Machine-learning estimates, not calculations

Compound, Method, Remark, Work of separation [J/m²]
Pm-3m Pd3Sn(111) on Pm-3m BaNbO3(100), ML-r²SCAN+rVV10, -, 1.58
Pm-3m HoHg(111) on Pm-3m MgAg(110), ML-r²SCAN+rVV10, -, 1.89
VIr3 (100) covered by HoTe (100), ML-r²SCAN+rVV10, -, 3
GaO2H (100) covered by hexagonal Co (0001), ML-r²SCAN+rVV10, this method failed a lab check: work of separation, 0.81